Estimates, from a fitted model

HfFeCo datasheet
ML-estimated isotropic shear modulus (typ.): 79 GPa

Cd2OSb2Sr2 datasheet
ML-estimated fundamental gap (typ.): 0.71 eV

Rb3W6P10O38 datasheet
ML-estimated average volume per atom (typ.): 13.9 Å³ per atom

Co2NCl datasheet
ML-estimated fundamental gap (typ.): 2.68 eV